Estimates, from a fitted model

# ML-estimated ionization energy [eV]; ML-estimated melting temperature T_m [K]
AlS is 6.61, 1374
Cd4 Cs1 P3 is 3.66, 1102
CeS1.5Te0.5 is 5.03, 1751